MgZn3Si (space group P4mm) by ML-DFT (r2SCAN) -> energy of the lowest plasmon mode 13.9 eV
Ba7F48RhRu8 (space group P1, triclinic) by ML-DFT (r2SCAN) -> largest atom-resolved magnetic moment 1.18 Bohr magnetons